Machine-learning estimates, not calculations

Within surrogate r2SCAN+rVV10, α-Tl(0001) on rhombohedral Al2O3(0001) (remark: this method failed a lab check: work of separation) is found to have a work of separation per unit area of 0.83 J m-2.
Within surrogate r2SCAN+rVV10, fluorite-type PtIn2(111) on hexagonal Na3As(0001) (remark: this method failed a lab check: work of separation) is found to have a work of separation per unit area of 0.83 J m-2.
the W-terminated W2B(001)–TiN(001) interface was studied in surrogate r2SCAN+rVV10 (remark: this method has passed no lab check, and failed one on pairs that react), where its interface separation energy equals 3.25 J m-2.
I4/mmm In(110) on I41/a AgTcO4(101) was studied in surrogate r2SCAN+rVV10 (remark: this method failed a lab check: work of separation), where its work of separation per unit area equals 0.85 J m-2.
cubic RuAl(110) on orthorhombic CaCl2(110) was studied in surrogate r2SCAN+rVV10 (remark: this method failed a lab check: work of separation), where its work of separation per unit area equals 0.47 J m-2.
Within surrogate r2SCAN+rVV10, rhombohedral La4Ti3O12(10-14) on tetragonal BiOCl(001) is found to have a work of separation per unit area of 0.35 J m-2.
the LaAlO3(10−14)–K(110) interface was studied in surrogate r2SCAN+rVV10 (remark: this method failed a lab check: a work of adhesion's change between two substrates), where its interface separation energy equals 0.58 J m-2.
hexagonal YSi2(10-10) on hexagonal InN(10-10) was studied in surrogate r2SCAN+rVV10 (remark: this method failed a lab check: work of separation), where its work of separation per unit area equals 1.88 J m-2.
Within surrogate r2SCAN+rVV10, L12 TmIn3(100) on orthorhombic GeAsSe(001) (remark: this method failed a lab check: work of separation) is found to have a work of separation per unit area of 1.04 J m-2.
cubic CdS(110) on rhombohedral CuFeO2(01-12) was studied in surrogate r2SCAN+rVV10, where its work of separation per unit area equals 0.61 J m-2.
body-centered cubic Mo(110) on cubic YZn(111) was studied in surrogate r2SCAN+rVV10, where its work of separation per unit area equals 3.29 J m-2.
cubic SrO(100) on tetragonal AgIn5Se8(001) was studied in surrogate r2SCAN+rVV10, where its work of separation per unit area equals 0.51 J m-2.
tetragonal Cu2HgGeS4(103) on orthorhombic Si2N2O(100) was studied in surrogate r2SCAN+rVV10, where its work of separation per unit area equals 1.68 J m-2.
hexagonal TaSi2(10-11) on rhombohedral Sb2TeSe2(0001) was studied in surrogate r2SCAN+rVV10 (remark: this method failed a lab check: work of separation), where its work of separation per unit area equals 1.15 J m-2.
tetragonal Sn(100) on cubic CsAu(110) was studied in surrogate r2SCAN+rVV10 (remark: this method failed a lab check: work of separation), where its work of separation per unit area equals 0.7 J m-2.
L12 ThRh3(100) on orthorhombic AuSn4(010) was studied in surrogate r2SCAN+rVV10, where its work of separation per unit area equals 3.92 J m-2.
Pm-3m Ba3SnO(110) on Pnma Ca3SiO(100) was studied in surrogate r2SCAN+rVV10 (remark: this method failed a lab check: work of separation), where its work of separation per unit area equals 0.8 J m-2.
Within surrogate r2SCAN+rVV10, P-3m1 Sc2C(0001) on P213 PdGa(111) is found to have a work of separation per unit area of 3.37 J m-2.
tetragonal Pd4S(001) on cubic Nb3Ge(111) was studied in surrogate r2SCAN+rVV10, where its work of separation per unit area equals 4.58 J m-2.
orthorhombic IrGe(001) on hexagonal HfB2(10-11) was studied in surrogate r2SCAN+rVV10, where its work of separation per unit area equals 3.31 J m-2.
Within surrogate r2SCAN+rVV10, hexagonal MoP(10-11) on hexagonal LiPd(10-10) is found to have a work of separation per unit area of 3.23 J m-2.
Pm-3m YZn(110) on F-43m InP(100) was studied in surrogate r2SCAN+rVV10 (remark: this method failed a lab check: work of separation), where its work of separation per unit area equals 2.54 J m-2.
cubic perovskite RbCaF3(110) on tetragonal CaO2(001) was studied in surrogate r2SCAN+rVV10, where its work of separation per unit area equals 0.55 J m-2.
Within surrogate r2SCAN+rVV10, Fm-3m ScSe(100) on I-4 Cu2ZnSnS4(001) (remark: this method failed a lab check: work of separation) is found to have a work of separation per unit area of 1.56 J m-2.
Within surrogate r2SCAN+rVV10, orthorhombic CaCl2(110) on tetragonal Cu2HgGeS4(001) is found to have a work of separation per unit area of 0.32 J m-2.
Pnna SnWO4(010) on R-3 CaPtF6(01-12) was studied in surrogate r2SCAN+rVV10, where its work of separation per unit area equals 0.37 J m-2.
orthorhombic FeAl3Si2(100) on zircon-type ZrSiO4(110) was studied in surrogate r2SCAN+rVV10 (remark: this method failed a lab check: work of separation), where its work of separation per unit area equals 1.25 J m-2.
Within surrogate r2SCAN+rVV10, Cmcm BaPd(010) on P21/m ZrS3(001) (remark: this method failed a lab check: work of separation) is found to have a work of separation per unit area of 1.21 J m-2.
cubic TiN(100) on rhombohedral perovskite LaCuO3(11-20) was studied in surrogate r2SCAN+rVV10, where its work of separation per unit area equals 3.64 J m-2.
Within surrogate r2SCAN+rVV10, the Sb2O3(100)–Cr(110) interface (remark: this method failed a lab check: a work of adhesion's change between two substrates) is found to have an interface separation energy of 0.88 J m-2.
Within surrogate r2SCAN+rVV10, Pm-3m TiRu(110) on C2221 BaNb2O6(010) (remark: this method failed a lab check: work of separation) is found to have a work of separation per unit area of 1.81 J m-2.
Within surrogate r2SCAN+rVV10, Fm-3m Al(111) on Pm-3m ZrRu(111) is found to have a work of separation per unit area of 4.52 J m-2.